compound	space group	case	theory	remark	result
FrCs3Zr8V12O48	P2_13, No. 198	-	ML-DFT (r2SCAN)	-	formation energy per atom -2.98 eV per atom
P63/mmc AlTi4N3(0001) on Fm-3m PbSe(111)	-	-	ML-r2SCAN+rVV10	this method failed a lab check	ideal work of separation (W_sep) 2.68 J m⁻²
CdRh2S4	Fd-3m, No. 227	V_Cd (q = 0), cadmium chemical potential at its upper limit	ML-DFT (r2SCAN)	-	energy of formation 2.88 eV
ordered Sr0.5Ca0.5TiO3	R3, No. 146	-	ML-DFT (r2SCAN)	-	estimated electronic band gap 3.29 eV
La3Sc deposited on a-ZrO2	-	-	ML-DFT (r2SCAN)	a learned potential made the glass; this method failed a lab check	effective workfunction Φ_eff 3.59 eV
GaAs(100)/LaIr2 interface	-	-	ML-DFT (r2SCAN)	-	interface energy 0.08 J m⁻²
Mn4CrH7C3O13	P2_1/m, No. 11	-	ML-hybrid DFT (HSE06)	-	estimated electronic band gap 4.03 eV
Pt8Si	I4/mmm	-	ML-DFT (r2SCAN)	-	room-temperature resistivity 15.2 μΩ·cm
Mg7Si2O8(OH)6 phase A (11-20)	-	-	ML-DFT (r2SCAN)	-	surface energy σ 1.23 J m⁻²
Ba2Sr2As2O	C2/m, No. 12	temp. 300 K	ML-DFT (r2SCAN)	-	κL (isotopically pure) 1.41 W/(m K)
triniobium octaiodide	P3m1, No. 156	-	ML-DFT (r2SCAN)	-	low-frequency dielectric constant 9.1
Ca3In(BSe3)3	R-3	(10-11) surface, from the bulk band edges	ML-hybrid DFT (HSE06)	-	ionisation energy 6.43 eV